crystal	method	remark	ideal work of separation [J/m^2]
film of Sr(111) on ThO2(111)	ML-r2SCAN+rVV10	this method failed a lab check	0.61
film of Ni(111) on Ca-terminated CaZrO3(010)	ML-r2SCAN+rVV10	this method failed a lab check	1.38